Estimated by a model fitted to DFT

We ran ML-predicted r2SCAN+rVV10 on C2/m In2Ge2O7(010) on Fm-3m SrO(100) and found that its ideal work of separation (W_sep) is 1.29 J/m².